These calculated values have been blurred a little, so none is exact.

If you need the barrier height Φ_Bn for Fd-3m magnesium scandium sulfide (110) covered by Fm-3m calcium(110) (remark: this method failed a lab check: a barrier's change between two metals on one substrate), approximate r²SCAN+rVV10 with HSE06 band edges gives -0.1 eV.
Checked the approximate r²SCAN+rVV10 with HSE06 band edges conduction band lineup (film measured from the substrate) for P63/mmc Sc2O2S(0001) on Fddd Ag2SeO4(001) and got 2.04 eV.
Method: approximate DFT (r2SCAN); property: migration barrier within the (0 0 1) plane; structure: interstitial P diffusion in wurtzite GaN (P6_3mc, 3+ charge state); value: 1.0 eV.
According to approximate r²SCAN+rVV10, the work of separation W_sep for P63cm YInO3(10-10) on C2/c Lu2SiO5(10-1) equals about 2.1 J/m^2.
When the complex formed by substitutional P on the Ge site and substitutional Ga on the Si site in zinc-blende SiGe (an ordered alloy) is treated with approximate hybrid DFT (HSE06), the binding energy (positive = bound) for Fermi level at the valence band maximum is about 0.6 eV.
Question: For interstitial Sn diffusion in bixbyite Sc2O3 (Ia-3, neutral charge state), what is the migration barrier in all three dimensions in approximate hybrid DFT (HSE06)? Answer: 2.62 eV.
Evaluating the impurity segregation energy (interface minus bulk Al0.25Ga0.75As) for Sb_As at the Al0.25Ga0.75As/GaAs(001) interface (1.56×10¹⁴ per cm²) with approximate DFT (r2SCAN) gives about -0.1 eV.
[approximate r²SCAN+rVV10 with HSE06 band edges] The valence band lineup (bottom layer measured from the top layer) for a tungsten sulfoselenide/zirconium disulfide van der Waals heterostructure (remark: this method failed a lab check: barrier for holes) is -1.0 eV.
We consider interstitial C diffusion in orthorhombic YF3 (Pnma, 4+ charge state), for which the approximate DFT (r2SCAN) E_mig along [0 1 0] is about 2.0 eV.
As for interstitial Ag diffusion in monoclinic ZrO2 (P2_1/c, 2+ charge state, unpaired electrons: 1), the migration barrier in all three dimensions with approximate DFT (r2SCAN) comes out at about 2.48 eV.
Question: For the complex formed by substitutional P on the N site and substitutional Mg on the Ga site in wurtzite GaN (remark: Mg_Ga–P_N can rearrange into a lower defect), what is the binding energy (positive = bound) for Mg_Ga^- + P_N^+ -> (Mg_Ga-P_N)^0 in approximate DFT (r2SCAN)? Answer: 1.07 eV.
For P-doped a-Ti0.50(Si,Ge)0.50/Si0.5Ge0.5 contact sample 1 (dopant on Si site 1, plane 3, coordination: 2 Ge + 2 Si), the approximate r²SCAN (VASP, unrelaxed) segregation energy relative to the bulk is -0.5 eV.
